Properties predicted by machine learning

[ML-r2SCAN+U] Fe₃YSc₂O₉ (space group P2₁/c): incompressibility = 188 GPa
[ML-r2SCAN+rVV10] non-crystalline Si₀.₆₆Al₀.₃₄OxNy (N/(N+O) = 0.63) (remark: a learned potential made the glass): formation energy per atom = -1.79 eV per atom
[ML-r2SCAN+U] monocalcium silicate (space group P2₁/m), neutral Ca vacancy, Ca-rich: formation enthalpy = 11.35 eV
[ML-r2SCAN with HSE06 band edges] Sr3Ti2O7 (space group I4/mmm), Al on Ti's site (remark: further charges may be stable): (+1/0) donor level above the valence band = 0.45 eV
[an ML model of a learned potential] non-crystalline As₂₂S₃₀Sb₂₂Se₂₆: ρ_mass = 4.21 g/cm^3
[ML-r2SCAN+rVV10 with HSE06 band edges] Nb₂CS₂–1L-BiOI interface (remark: this method failed a lab check): barrier height ΦBn = 0.89 eV
[ML-r2SCAN with HSE06 band edges] NbNi₃ deposited on SiGe(100) (remark: this method failed a lab check): barrier height ΦBn = 0.65 eV
[an ML model of a dielectric-dependent hybrid + spin-orbit coupling] SrSnO₃/LaAlₓSc₁₋ₓO₃ (x = 0.5) heterostructure (substrate: La₀.₅Y₀.₅ScO₃(001)) (remark: this method failed a lab check): band offset VBM(SrSnO₃) − VBM(LaAl₀.₅Sc₀.₅O₃) = -0.66 eV
[ML-r2SCAN+rVV10 with HSE06 band edges] Fm-3m Al(100) on Fm-3m Na2Te(111) (remark: this method failed a lab check): barrier height ΦBn = 1.42 eV
[ML-DFT-r2SCAN] CaNi3Se4 (space group P21/c): predicted band gap = 0.00 eV
[ML-DFT-r2SCAN] GaPO4 (space group C2/m), Ga and P on each other's sites, charge: 0: ΔE for site exchange of a nearby atom pair = 3.12 eV
[ML-DFT-r2SCAN] non-crystalline Si₀.₆₆Zn₀.₁₉Y₀.₁₅O₁.₇₃₅ (remark: a learned potential made the glass): low-frequency dielectric constant = 6.99
[ML-DFT-r2SCAN] Fe₄C (space group Cmmm): formation energy = 0.12 eV per atom
[ML-DFT-r2SCAN] Ga₅ZnAg (space group P2₁/c): formation energy = 0.09 eV per atom
[ML-DFT-r2SCAN] Ca3Ti5Cu2O15 (space group Pnma): predicted band gap = 1.26 eV
[ML-DFT-r2SCAN] face-centered cubic aluminium, dilute-limit Zn incorporation: ΔH_sol (elemental solute reference) = 0.18 eV
[ML-r2SCAN+D4] gadolinium orthoniobate (space group P2/c): incompressibility = 159 GPa
[ML-DFT-r2SCAN] TaCu₁₄Hf (space group P3̄m1): unscreened plasma frequency = 3.96 eV
[ML-DFT-PBEsol] CoMoTa₂NbGeC₃ (space group P4mm): incompressibility = 271 GPa
[ML-DFT-r2SCAN] Ag₄InZr (space group F4̄3m): elastic shear modulus = 35.6 GPa
[ML-DFT-r2SCAN] NiCaGe (space group I4₁md), (001) surface: electron work function = 2.67 eV
[ML-r2SCAN+rVV10] cubic Y₃Al₅O₁₂(110) on a cubic HoRh(110) substrate (remark: this method failed a lab check): work of interfacial separation = 2.52 J/m^2
[ML-r2SCAN+rVV10 with HSE06 band edges] tetragonal CuInSe₂(110)/PtO(101) (P4₂/mmc): band offset VBM(CuInSe₂) − VBM(PtO) = 0.02 eV
[ML-DFT-r2SCAN] PtSnS (space group P213), (100) surface: surface formation energy = 0.95 J/m^2
[ML-DFT-HSE06] P₂₈S₅ (space group P4₂/mbc): predicted band gap = 1.54 eV
[ML-r2SCAN with HSE06 band edges] scandium orthoniobate (space group Pnc2), Hf substituting for Sc, at the allowed chemical potentials that minimize its formation energy (remark: further charges may be stable): defect formation energy at mid-gap = -1.51 eV
[an ML model of a dielectric-dependent hybrid + spin-orbit coupling] β-(InₓGa₁₋ₓ)₂O₃ (x = 0.125)/β-ScLuO₃ heterostructure (substrate: β-Al₁.₂₅Ga₀.₇₅O₃(001)) (remark: this method failed a lab check): band offset VBM(β-In₀.₂₅Ga₁.₇₅O₃) − VBM(β-ScLuO₃) = -0.56 eV
[ML-r2SCAN+rVV10] non-crystalline Hf₀.₇₆Sc₀.₂₄O₁.₈₈ (remark: a learned potential made the glass): mass density ρm = 8.35 g/cm^3
[ML-DFT-r2SCAN] Al₃Sn electrode on amorphous SiO₂ (remark: a learned potential made the glass; this method failed a lab check): eWF = 4.04 eV
[ML-DFT-r2SCAN] Ru₃NbTi₄ (space group C2/m): unscreened plasma frequency = 4.28 eV
[ML-DFT-HSE06] Bi₂BaNa₄ (space group R3̄m): predicted band gap = 0.71 eV
[ML-DFT-r2SCAN] TlAsPSe₃ (space group P2₁/m): hole effective mass mh* = 0.82 m_0